Surrogate-model predictions

wurtzite GaN (space group P6$_3$mc), substitutional Si on the Ga site adjacent to Co in an interstitial position by surrogate HSE06 hybrid DFT => binding energy (positive if they attract) (Fermi level at the conduction band's bottom) -0.5 eV